ML-r²SCAN+rVV10 shifted to the HSE06 gap predicts that AlWReO8 (space group P3m1) has a refractive index along the c axis at 589 nm of 1.99.
ML-r²SCAN predicts that Ti12Mn2Cu2GePt4 (space group R3m) has a reflectance at 450 nm of 51.7 %.
ML-r²SCAN+rVV10 shifted to the HSE06 gap gives GaAgP2Se3S3 (space group P1) a double refraction at long wavelengths of 0.33.
ML-r²SCAN predicts that Er2ReC2 (space group Pnma) has an elastic stiffness constant C13 of 80 GPa.